Estimates, from a fitted model

# ML-estimated band gap energy [eV]; ML-estimated volume modulus [GPa]; ML-estimated enthalpy of formation from the elements [eV/atom]
K4Zr3S14: 2.47 29.3 -1.32
H8S2N2I16F2: 1.76 10.7 -0.19
Pt6I5O: 0.56 47.1 -0.15
Tl4Bi2Se5: 0.46 30.0 -0.34
CoTe1.8Se0.2O5: 3.28 43.7 -1.18
Mn0.01Zn0.99Sb2O6: 3.24 193 -1.69
Al2Tl2SeO3: 2.68 50.0 -1.99
ZnO0.1Se0.9: 2.36 69 -0.90